Estimated by a model fitted to DFT

{"formula": "cubic BN", "case": "Br-on-N substitution with the F_N substitutional defect as its nearest neighbour", "xc": "ML-predicted HSE06", "remark": "shallow levels aren't counted", "ε(0/-1) above the valence band maximum [eV]": 5.58}
{"formula": "4H-SiC", "sg": "P63mc", "case": "substitutional N on the Si sublattice next to a Mn_i interstitial", "xc": "ML-estimated HSE06", "association energy for N_Si(-1) + Mn_i(0) → N_Si–Mn_i(-1) [eV]": 2.28}
{"formula": "monoclinic ZrO2", "case": "single P atom replacing O as a nearest neighbour of Ba substituting for Zr", "xc": "surrogate HSE06", "remark": "shallow levels aren't counted", "location of ε(+3/+1) above the valence band edge [eV]": 2.76}
{"formula": "YOF", "case": "Ti_Y–V_Y complex carrying total charge -2, rhombohedral", "xc": "estimated r2SCAN", "hopping barrier for long-range diffusion [eV]": 3.05}